A fitted model's guesses for known or invented materials (not simulated directly):

- AlN(10-10)–Sc3CoC4 interface: ML-DFT-r2SCAN interface energy 1.80 J/m²
- C18H16S2 in Pm: ML-DFT-HSE06 predicted band gap 3.55 eV
- LaYGa2O6 (lanthanum yttrium gallium oxide) in P4/mmm, (103) face: ML-DFT-r2SCAN surface energy 1.25 J/m²
- ThTeO in P4/nmm: ML-DFT-HSE06 predicted band gap 0.87 eV
- Pt(111) coating on thortveitite-type Y2Si2O7(110): ML-r2SCAN+rVV10 with HSE06 band edges electron barrier 3.32 eV
- (01-12)-oriented La3Co2Sb3O14 surface in R-3m: ML-r2SCAN+U ionization energy 4.62 eV
- intermetallic Ta2Ru3Zn in P4/mmm, Ta_Zn + Zn_Ta antisite pair, charge: 0: ML-DFT-r2SCAN energy to exchange two nearby atoms -0.06 eV
- ThRu2Os2As10Bi2 in C2/m: ML-DFT-PBEsol shear modulus 88 GPa
- La5BiTe4 in P63/mmc, (11-22) surface: ML-r2SCAN+rVV10 work function 2.94 eV
- (102)-oriented LaAgOTe surface in P4/nmm: ML-DFT-r2SCAN ionization energy 3.96 eV
- intermetallic Y4MgAl2 in R-3m: ML-DFT-r2SCAN predicted band gap 0.00 eV
- K3HSe in Pm-3m: ML-DFT-r2SCAN shear modulus 13.5 GPa